Estimates, from a fitted model

For each compound: ML-estimated lattice parameter [Angstrom]; ML-estimated thermal conductivity κ [W/(cm K)]; ML-estimated Debye temperature [K]; ML-estimated melting temperature T_m [kelvins]
BaCoO₄Sm [I4/mmm]: 3.936 0.024 374 1824
BiPd₂Pt [F4̄3m]: 6.294 0.15 177 1254
GdO [Fm-3m]: 4.945 0.16 365 2848
Al₀.₁Ti₂Cu₀.₉O [P6₃/mmc]: 4.653 0.063 456 1693
Br₄CuH₄O₂Rb₂ [P4₂/mnm]: 7.75 0.009 167 558
SrTiF6 [Fm-3m]: 8.49 0.031 311 1152
Dy₂₆In₉Rh₈ [P4/mbm]: 10.32 0.041 202 1299
CuMg₃ [P6₃/mmc]: 5.705 0.9 371 814
Cs3SmSe3O12 [R3c]: 10.00 0.009 210 960
Dy₂H₂O₅Sr₃ [I4/mmm]: 4.040 0.023 372 1904
KNi₄P₃ [R3̄m]: 5.108 0.21 334 1358
Ba3Au2 [R-3]: 10.82 0.0061 114 974
Cl₆H₈N₂Si [P6₃mc]: 9.04 0.011 236 353
GaAs₀.₈₅Sb₀.₁₅ [F4̄3m]: 5.887 0.12 326 1294
HfIn₀.₅Cu₁.₅ [P6₃/mmc]: 5.838 0.18 266 1441
FeO₆Sr₃Zn [R3̄c]: 9.51 0.018 398 1693
CsH₈N₂O₈V [I4̄2m]: 8.29 0.009 267 473
HfSeTe [P3̄m1]: 3.855 0.030 181 1673
Pd₀.₁Au₀.₉MnSb [F4̄3m]: 6.75 0.018 170 1020
Ge₅Re₃Sr₂ [P4/mnc]: 8.09 0.032 256 1560
Ca₂O₁₂VW₂Y [I4₁/a]: 5.209 0.025 372 1681
GaRh₂Y [Fm3̄m]: 6.37 0.31 321 1744
B₂N₃Cl₀.₁Br₀.₉ [P4/mbm]: 8.53 0.08 338 734
InSb0.24P0.76 [F-43m]: 6.013 0.10 265 1109
La₀.₇Y₀.₂₅Er₀.₀₅Al₀.₅Ga₀.₅O₃ [R3̄c]: 7.06 0.030 502 1909
SbIrSr2O2F6 [P-4n2]: 8.89 0.009 258 1085
AlCeMg [P6̄2m]: 7.71 0.025 285 1158
CuTi₀.₉₂Pt₁.₀₈S₄ [Fd3̄m]: 10.01 0.019 297 1279
Gd₂O₈PV [I4̄m2]: 7.13 0.065 423 1902
HfPd₂Sb₂Sn [I4̄2d]: 7.65 0.018 228 1294
Ba0.97Sr0.03NiB0.97N0.94 [P4/nmm]: 3.921 0.11 330 1512
In₄Pt₇Si₃ [P6₃/m]: 6.182 0.21 244 1407